Q: What does ML-r2SCAN meta-GGA give for Sr₃Ba₂P₃H (P6₃cm, No. 185)?
A: The hole effective mass mh* is 0.78 mₑ.

Task: estimate the ML-r2SCAN meta-GGA result for hexagonal barium titanium sulfide (P6₃cm, No. 185).
Answer: hole effective mass mh* 0.73 mₑ

Task: estimate the ML-r2SCAN meta-GGA result for Fr₂Cs₃Li₃Br₈ (francium cesium lithium bromide) (Cmcm, No. 63).
Answer: hole effective mass mh* 4.2 mₑ

Task: estimate the ML-r2SCAN+rVV10 result for Te14H24ZnN2O10S4 (P-1).
Answer: hole effective mass mh* 2.88 mₑ

Q: What does ML-r2SCAN+U give for MnSrSi₃O₉ (P6̄c2, No. 188)?
A: The hole effective mass mh* is 4.0 mₑ.

Q: What does ML-r2SCAN meta-GGA give for AgCrHfSe₄ (silver chromium hafnium selenide) (P2/m, No. 10)?
A: The hole effective mass mh* is 0.41 mₑ.

Q: What does ML-r2SCAN+rVV10 give for K3CsAg2As2 (P42/mcm)?
A: The hole effective mass mh* is 2.27 mₑ.

Task: estimate the ML-r2SCAN meta-GGA result for FrBaH3 (Pm-3m).
Answer: hole effective mass mh* 0.52 mₑ